Estimated by a model fitted to DFT

With ML-r2SCAN+rVV10, we obtain for InPS4 (100) (I-4)/GaN (10-10) (P63mc) a work of separation of 0.59 J/m².

With ML-r2SCAN+rVV10, we obtain for CuS (0001) (P63/mmc)/Rh (111) (Fm-3m) a work of separation of 2.31 J/m².